{"formula": "monoclinic HfRbS₂F", "sg": "No. 11", "xc": "ML-r²SCAN+rVV10", "mh [m0]": 0.96}
{"formula": "Ba2CeFeO5", "sg": "Cmc21", "xc": "ML-r²SCAN+U", "ΔEf [eV per atom]": -2.89}
{"formula": "MoSeO", "sg": "P-3m1", "case": "(0001) surface, from the bulk band edges", "xc": "ML-r²SCAN+rVV10", "ionization potential [eV]": 5.42}
{"formula": "tetragonal CaHI(001)/cubic InP(100)", "xc": "ML-r²SCAN+rVV10 with HSE06 band edges", "valence band offset of CaHI with respect to InP [eV]": -1.84}
{"formula": "Sr₀.₅Ca₀.₅SnO₃/CaSnO₃ (substrate: La₀.₅Y₀.₅ScO₃(001))", "xc": "an ML model of a dielectric-dependent hybrid + spin-orbit coupling", "remark": "this method failed a lab check", "valence band offset of Sr₀.₅Ca₀.₅SnO₃ with respect to CaSnO₃ [eV]": 0.03}
{"formula": "a-SiTiAlBOx (Si:Ti:Al:B = 86:7:5:2)", "xc": "ML-r²SCAN+rVV10", "remark": "a learned potential made the glass", "density [g/cm3]": 2.27}
{"formula": "(101̄4)-oriented rhombohedral Ac₃AsS₃ surface", "sg": "No. 161", "xc": "ML-DFT (r2SCAN)", "ionization potential [eV]": 4.18}
{"formula": "stack with a mixed oxide of uranium (75%) and calcium (25%) between amorphous SiO₂ and amorphous HfO₂", "xc": "ML-DFT (r2SCAN)", "remark": "a learned potential made the glass; this method failed a lab check; the HfO2 is largely crystalline", "threshold voltage shift ΔVth [V]": -0.289}
{"formula": "(110)-oriented monoclinic MoKSbO₅ surface", "sg": "No. 14", "xc": "ML-r²SCAN+rVV10", "surface energy [J m-2]": 0.38}
{"formula": "triclinic Hf₄MgSr₃O₁₂", "sg": "No. 1", "xc": "ML-DFT (r2SCAN)", "bulk modulus K [GPa]": 169}
{"formula": "Mg2TiMnCr2", "sg": "P4/mmm", "xc": "ML-DFT (r2SCAN)", "ħω_p [eV]": 3.12}
{"formula": "tetragonal GaZn₂CuSe₄", "sg": "No. 121", "case": "point defect Cu_Zn", "xc": "ML-DD-RSH-CAM", "remark": "further charges may be stable", "(-1/0) defect level above the top of the valence band [eV]": 1.19}